{"formula": "TaRuSb(110) on top of ScPtSb(110)", "xc": "ML-r²SCAN+rVV10", "remark": "this method failed a lab check", "work of separation [J/m²]": 3.06}
{"formula": "Pt(111) on top of Er(10-11), lattice match 4", "xc": "ML-r²SCAN+rVV10", "remark": "this method failed a lab check", "work of separation [J/m²]": 5.34}
{"formula": "Pt(100) on top of LaLuO₃(001)", "xc": "ML-r²SCAN+rVV10", "remark": "this method failed a lab check", "work of separation [J/m²]": 2.09}
{"formula": "XeF₂(101) on top of PbTi₃O₇(101)", "xc": "ML-r²SCAN+rVV10", "remark": "this method failed a lab check", "work of separation [J/m²]": 0.70}
{"formula": "LaCuO₂(01-12) on top of KZnF₃(100)", "xc": "ML-r²SCAN+rVV10", "remark": "this method failed a lab check", "work of separation [J/m²]": 1.21}
{"formula": "Pt(100) on top of hexagonal MoTe₂(0001)", "xc": "ML-r²SCAN+rVV10", "remark": "this method failed a lab check", "work of separation [J/m²]": 1.62}
{"formula": "In₂Se₃(10-10) on top of NdN(100), lattice match 2", "xc": "ML-r²SCAN+rVV10", "remark": "this method failed a lab check", "work of separation [J/m²]": 0.82}
{"formula": "ZrH₂(112) on top of TaRuSb(100)", "xc": "ML-r²SCAN+rVV10", "remark": "this method failed a lab check", "work of separation [J/m²]": 2.54}
{"formula": "cubic ZnS(110) on top of Ca₄Sb₂O(001)", "xc": "ML-r²SCAN+rVV10", "remark": "this method failed a lab check", "work of separation [J/m²]": 0.49}
{"formula": "KCl(100) on top of CuAl₂(110)", "xc": "ML-r²SCAN+rVV10", "remark": "this method failed a lab check", "work of separation [J/m²]": 0.37}
{"formula": "NdSe(100) on top of rhombohedral Al₂O₃(01-12)", "xc": "ML-r²SCAN+rVV10", "remark": "this method failed a lab check", "work of separation [J/m²]": 0.88}
{"formula": "Ni₂Si(101) on top of Cu₂ZnGeSe₄(103)", "xc": "ML-r²SCAN+rVV10", "remark": "this method failed a lab check", "work of separation [J/m²]": 1.74}